A fitted model's guesses for known or invented materials.

We ran ML-r2SCAN+rVV10 on Cu(001)/Si-terminated Ti3SiC2(0001) (remark: this method failed a lab check) and found that its work of separation is 3.53 J/m².
We ran ML-r²SCAN on LiBaLuS3 [C2/m] and found that its static dielectric constant is 15.0.
We ran ML-r2SCAN, quasi-harmonic to first order on RuSnMnO6 [P-1] and found that its mean linear thermal expansion at 300 K by r2SCAN is 5.5 10⁻⁶/K.
We ran ML-r²SCAN on crystalline Ir3Cu on amorphous ZrO2 with 7 O/nm² between them (remark: a learned potential made the glass) and found that its unrelaxed work of separation is 1.78 J/m².
We ran ML-r²SCAN on AlAg6Mg2 [P4_2/mnm] and found that its plasma energy in r2SCAN is 6.68 eV.
We ran ML-r²SCAN on largely disordered NiTl on a-HfSiO4 (remark: a learned potential made the glass; this method failed a lab check) and found that its effective work function is 4.14 eV.
When Fe5NaO8 [P-3c1] is calculated with ML-r2SCAN+U and HSE06, the electronic permittivity is 5.12.
When WHf3(2 1 1) surface [Fm-3m] is calculated with ML-r2SCAN+rVV10, the work function is 3.72 eV.